## Si$_{1-x}$Ge$_x$ (x = 0.3125)/In$_x$Ga$_{1-x}$P (x = 0.8125) heterostructure (substrate: Si$_{0.5}$Ge$_{0.5}$(001))
ML-HSE06+SOC results
remark: this method failed a lab check
electron barrier from the first layer into the second: 0.21 eV